Estimated by a model fitted to DFT

monoclinic HfO<sub>2</sub>, complex formed by substitutional Be on the Hf site and substitutional Ca on the Hf site by ML-predicted DFT-HSE06 (remark: shallow levels aren't counted) => transition level ε(0/-1) measured from the VBM 1.3 eV